Machine-learning estimates, not calculations

TiSe2 (0001)/Mg3Sb2 (0001) | estimated r²SCAN+rVV10 (remark: this method failed a lab check: work of separation) | ideal work of separation (W_sep): 0.74 J m-2
Fm-3m Co(100) on P21/m ZrS3(001) | estimated r²SCAN+rVV10 (remark: this method failed a lab check: work of separation) | ideal work of separation (W_sep): 2.1 J m-2
PtSn (10-11)/Ag2GeS3 (100) | estimated r²SCAN+rVV10 (remark: this method failed a lab check: work of separation) | ideal work of separation (W_sep): 1.11 J m-2
PrMg (100)/Nb4AlC3 (0001) | estimated r²SCAN+rVV10 | ideal work of separation (W_sep): 2.77 J m-2
PtGe (001)/Bi2Al4O9 (010) | estimated r²SCAN+rVV10 (remark: this method failed a lab check: work of separation) | ideal work of separation (W_sep): 0.68 J m-2
Nb3Te (100)/Pd (100) | estimated r²SCAN+rVV10 | ideal work of separation (W_sep): 4.42 J m-2
Sb2Te (0001)/YB2 (11-20) | estimated r²SCAN+rVV10 | ideal work of separation (W_sep): 1.39 J m-2
ThRh3 (110)/rhombohedral CuAlO2 (01-12) | estimated r²SCAN+rVV10 (remark: this method failed a lab check: work of separation) | ideal work of separation (W_sep): 1.83 J m-2
cubic La (110)/SrGa4 (112) | estimated r²SCAN+rVV10 | ideal work of separation (W_sep): 1.91 J m-2
NiSb2 (101)/Ag (100) | estimated r²SCAN+rVV10 | ideal work of separation (W_sep): 1.57 J m-2
AlGaN2 (100) [wurtzite (11-20)]/CuBSe2 (101) | estimated r²SCAN+rVV10 | ideal work of separation (W_sep): 1.35 J m-2
Sc5Si3 (0001)/SrGa2Te4 (010) | estimated r²SCAN+rVV10 (remark: this method failed a lab check: work of separation) | ideal work of separation (W_sep): 1.62 J m-2